1. ZrAs2O7 (P21/c): ML-r2SCAN effective mass (holes) 12 m_e